Estimated by a model fitted to DFT

{"formula": "m-zirconium dioxide", "case": "S_{O}–Ca_{Zr} pair", "xc": "ML-HSE06", "remark": "shallow levels aren't counted", "transition level above valence band (+4/+2) [eV]": 1.44}
{"formula": "alpha-quartz silicon dioxide", "case": "Sn_{Si}–Ga_{Si} pair", "xc": "ML-estimated HSE06", "binding energy (positive if they attract) (Ga_Si(+1) + Sn_Si(0) → Ga_Si–Sn_Si(+1)) [eV]": 0.17}
{"formula": "4H-silicon carbide", "case": "N_{i}–Li_{Si} pair", "xc": "ML-estimated HSE06", "binding energy (positive if they attract) (Li_Si(-1) + N_i(+1) → Li_Si–N_i(0)) [eV]": 3.11}
{"formula": "aluminum arsenide (AlAs)", "case": "migration of the F interstitial, q = +1", "xc": "ML-r2SCAN", "migration barrier [eV]": 1.37}
{"formula": "rock-salt tantalum monocarbide", "case": "migration of the Sn_{C}–V_{C} pair", "xc": "ML-estimated r2SCAN", "migration barrier [eV]": 4.86}
{"formula": "aluminum nitride (AlN)", "case": "interstitial vanadium paired with La at the Al position", "xc": "estimated HSE06", "binding energy (positive if they attract) (La_Al(0) + vanadium_i(+1) → La_Al–vanadium_i(+1)) [eV]": 0.47}
{"formula": "rutile stannic oxide", "sg": "P4_2/mnm", "case": "C_{O}–Be_{Sn} pair", "xc": "estimated HSE06", "binding energy (positive if they attract) (between neutral defects) [eV]": 6.01}
{"formula": "gallium(III) nitride (GaN)", "case": "Cl_{i}–As_{Ga} pair", "xc": "ML-HSE06", "binding energy (positive if they attract) (between neutral defects) [eV]": 1.3}
{"formula": "h-boron nitride", "case": "Y_{B}–C_{N} pair", "xc": "surrogate HSE06", "remark": "shallow levels aren't counted", "transition level above valence band (+1/0) [eV]": 1.15}
{"formula": "baddeleyite-type hafnia", "case": "Re_{Hf}–P_{Hf} pair", "xc": "estimated HSE06", "binding energy (positive if they attract) (P_Hf(+1) + Re_Hf(+3) → P_Hf–Re_Hf(+4)) [eV]": 0.22}
{"formula": "HfZrO4", "sg": "Pc", "case": "B on Hf's site next to a vacancy of Zr, an ordered alloy", "xc": "estimated HSE06", "binding energy (positive if they attract) (Fermi level at the host's own trapped hole's level) [eV]": 0.68}
{"formula": "cubic yttria", "sg": "Ia-3", "case": "As_{O}–Al_{Y} pair", "xc": "surrogate HSE06", "binding energy (positive if they attract) (Fermi level at mid-gap) [eV]": 1.31}